Estimates, from a fitted model

ML-estimated thermal conductivity k [W/mK]
Cu₃NbS₃.₉₁Se₀.₀₉ | 3.77
GeAs₂H₁₈C₆O₂F₄ | 1.53
NbHo4ClO8 | 1.16
SiAg₈O₆ | 1.07
LaEu2MoO6 | 2.47
LiCdBi (F-43m) | 2.60
Tl2CoIr2O5 | 4.04
AgBr₀.₉₄Cl₀.₀₆ | 0.67